Estimated by a model fitted to DFT

We ran ML-estimated r2SCAN+rVV10 on tetragonal Nb3Si2(110) on cubic VN(100) and found that its ideal work of separation (W_sep) is 2.8 J/m^2.
When Tl(0001) on C(110) (diamond structure) is calculated with ML-estimated r2SCAN+rVV10 (remark: this method failed its lab check), the separation work is 1.6 J/m^2.
We ran ML-estimated r2SCAN+rVV10 on rhombohedral MoB2(01-12) on cubic ThRh3(111) and found that its ideal work of separation (W_sep) is 4 J/m^2.
When Cmcm TiSi2(001) on P63mc CdS(10-10) is calculated with ML-estimated r2SCAN+rVV10 (remark: this method failed a lab check: work of separation), the ideal work of separation (W_sep) is 1 J/m^2.
We ran ML-estimated r2SCAN+rVV10 on rhombohedral Ba2PCl(10-14) on cubic CdTe(100) and found that its ideal work of separation (W_sep) is 0.9 J/m^2.
We ran ML-estimated r2SCAN+rVV10 on P63/mmc Ru(0001) on Pm-3m LaZn(111) and found that its ideal work of separation (W_sep) is 3.3 J/m^2.
When Fm-3m Rh2P(111) on Cmcm AgCuS(001) is calculated with ML-estimated r2SCAN+rVV10 (remark: this method failed a lab check: work of separation), the ideal work of separation (W_sep) is 2.1 J/m^2.
When Pmc21 ScAlN2(010) [wurtzite (10-10)] on Fm-3m RbBr(100) is calculated with ML-estimated r2SCAN+rVV10, the ideal work of separation (W_sep) is 0.9 J/m^2.
We ran ML-estimated r2SCAN+rVV10 on cubic ScAl3(100) on cubic Pt(110) and found that its ideal work of separation (W_sep) is 5.2 J/m^2.
When hexagonal Pd2Si(11-21) on hexagonal AgCoO2(0001) is calculated with ML-estimated r2SCAN+rVV10 (remark: this method failed a lab check: work of separation), the ideal work of separation (W_sep) is 2.3 J/m^2.
We ran ML-estimated r2SCAN+rVV10 on Fd-3m ScNi2(100) on Fd-3m Ca2Ta2O7(100) (remark: this method failed a lab check: work of separation) and found that its ideal work of separation (W_sep) is 1.3 J/m^2.
We ran ML-estimated r2SCAN+rVV10 on tetragonal Pd4S(001) on cubic Na(110) and found that its ideal work of separation (W_sep) is 1.9 J/m^2.
When orthorhombic ZrSi2(010) on hexagonal NbSe2(0001) is calculated with ML-estimated r2SCAN+rVV10, the ideal work of separation (W_sep) is 2.2 J/m^2.
When orthorhombic RuP2(001) on rhombohedral Bi2Te3(0001) is calculated with ML-estimated r2SCAN+rVV10, the ideal work of separation (W_sep) is 0.9 J/m^2.
When P63/mcm Y5Si3(0001) on P63/mmc Al5C3N(0001) is calculated with ML-estimated r2SCAN+rVV10 (remark: this method failed a lab check: work of separation), the ideal work of separation (W_sep) is 1.4 J/m^2.
When hexagonal Ti2GaC(0001) on 6H SiC(0001)B is calculated with ML-estimated r2SCAN+rVV10 (remark: this method failed a lab check: work of separation), the ideal work of separation (W_sep) is 6.4 J/m^2.
We ran ML-estimated r2SCAN+rVV10 on P63/mmc Hf3Al3C5(0001) on P42/mnm TiO2(110) (remark: this method failed a lab check: work of separation) and found that its ideal work of separation (W_sep) is 2.3 J/m^2.
We ran ML-estimated r2SCAN+rVV10 on cubic PbTiO3(110) on trigonal Si3N4(10-10) and found that its ideal work of separation (W_sep) is 3.2 J/m^2.
When hexagonal Hf5Si3(10-10) on cubic CuBr(110) is calculated with ML-estimated r2SCAN+rVV10 (remark: this method failed a lab check: work of separation), the ideal work of separation (W_sep) is 2.3 J/m^2.
We ran ML-estimated r2SCAN+rVV10 on cubic TbMg(110) on tetragonal Hf2Si(101) and found that its ideal work of separation (W_sep) is 2.2 J/m^2.
When cubic MgAu(100) on hexagonal ZrTe(11-20) is calculated with ML-estimated r2SCAN+rVV10, the ideal work of separation (W_sep) is 1.6 J/m^2.
We ran ML-estimated r2SCAN+rVV10 on monoclinic NbSb2(20-1) on tetragonal RuO2(100) and found that its ideal work of separation (W_sep) is 1.6 J/m^2.
When rhombohedral B13C2(0001) on hexagonal K3P(10-10) is calculated with ML-estimated r2SCAN+rVV10 (remark: this method failed a lab check: work of separation), the ideal work of separation (W_sep) is 1.1 J/m^2.
We ran ML-estimated r2SCAN+rVV10 on cubic Ta(110) on cubic GeTe(100) (remark: this method failed a lab check: work of separation) and found that its ideal work of separation (W_sep) is 3 J/m^2.